Rough figures, taken from calculations and perturbed at random.

As for Hf migration by the interstitial mechanism in MgO (Fm-3m, rock-salt, charge +2, unpaired electrons: 2) (remark: If the spin changes on the way, to 0 unpaired electrons, the barrier in r2SCAN could be as low as 0.82 eV; If the spin changes on the way, to 0 unpaired electrons, the barrier in HSE06 could be as low as 0.78 eV), the three-dimensional migration energy with approximate DFT-r2SCAN comes out at 1.85 eV.
Estimated (3+/2+) thermodynamic transition level above the valence band edge for Ti on Mg's site next to a vacancy of O in MgO (Fm-3m) (approximate DFT-HSE06): about 2.61 eV.
The entry for SbI3 (01-12)/rhombohedral MoS2 (0001) records the approximate r2SCAN+rVV10 with HSE06 band edges conduction band offset ΔE_c (positive if lower in MoS2) as about 0.2 eV.
For Bi_Ge or Bi_Si at the Ge/Si(110) interface (1.59×10¹⁴ cm⁻²), the ΔE (substituting for Ge in Ge atomic layer 2, relative to the main interface site) at the approximate DFT-HSE06 level of theory is about 0.01 eV.
In the approximate HSE06 + spin-orbit coupling description of the interface of InxGa1−xSb (x = 0.125) with GaSb, (001) orientation, at the in-plane lattice constant of InAs0.6875P0.3125, the valence band offset ΔE_v (positive if lower in GaSb) is 0.0 eV.
For As migration by the vacancy mechanism in InP (F-43m, zinc-blende, on P's site, paired with a vacancy of P, charge -1), the max. E_TS over solute jumps expected from approximate DFT-HSE06 is about 2.09 eV.
System: N substituting for Ge or Si at the Si/Si0.75Ge0.25(001) interface (1.66×10¹⁴ cm⁻²) (remark: another sort of site lies lower; the alloy is an ordered stand-in; a nearly equal site gives another shift); functional: approximate DFT-HSE06; segregation energy from bulk Si: about -0.06 eV.
For reference, the approximate DFT-r2SCAN three-dimensional migration energy for Ti_{i} migration in zinc-blende SZn (F-43m, #216, +1 charge state, unpaired electrons: 3) (remark: If the spin changes on the way, to 1 unpaired electrons, the barrier in r2SCAN could be as low as 1.22 eV; If the spin changes on the way, to 1 unpaired electrons, the barrier in HSE06 could be as low as 1.34 eV) is 1.49 eV.
The approximate r2SCAN+rVV10 with HSE06 band edges valence band offset ΔE_v (positive if lower in HgCdTe2) for SrSiO3 (10-1)/HgCdTe2 (100) [zincblende (110)] is -2.92 eV.
Our approximate HSE06 + spin-orbit coupling estimate of the conduction band offset ΔE_c (positive if lower in Si0.34375Ge0.53125Sn0.125) for Si0.34375Ge0.53125Sn0.125/Ge on Ge(110) is 0.2 eV.
For reference, the approximate DFT-r2SCAN segregation energy from bulk Si for interfacial F_i in Si0.5Ge0.5/Si(001) (1.69×10¹⁴ cm⁻²) (remark: the alloy is an ordered stand-in) is about -0.08 eV.
The short answer is that the approximate DFT-HSE06 ΔE_seg (InP bulk → interface) for Ge substituting for Al or In at the In0.5Al0.5As/InP(001) interface (1.43×10¹⁴ cm⁻²) is -0.10 eV.
Q: What is the approximate r2SCAN (VASP, on a learned potential's structure, cutoff ev: 450, mesh ang: 32, semicore: True) segregation energy normalized by the number of defects for a Σ27(552) grain boundary in Mo with C in hole 2 and S for its tight atom? A: about -2.3 eV.
Method: approximate DFT-HSE06; property: binding energy of the complex (Fermi energy at the valence band edge, isolated defects minus complex); structure: the F_{i}–Sb_{Si} pair in zinc-blende Si0.5Ge0.5 (alloy with ordered site occupancy) (remark: F_i(+1) can rearrange into a lower defect; F_i can rearrange into a lower defect); value: about -0.34 eV.
The approximate DFT-HSE06 (1+/0) thermodynamic transition level above the valence band edge for the H_{i}–Ag_{Zn} pair in wurtzite OZn (P63mc, #186) is about 0.5 eV.
The value we adopt for the approximate HSE06 + spin-orbit coupling valence band offset ΔE_v (positive if lower in In0.125Al0.1875Ga0.6875As) of In0.375Al0.625P/In0.125Al0.1875Ga0.6875As on GaAs(001) is about -0.7 eV.
According to approximate DFT-r2SCAN, the activation energy for diffusion (E_a) for diffusion of the Ag_{Pt}-V_{Pt} complex in fcc Pt (Fm-3m, #225) equals 1.58 eV.
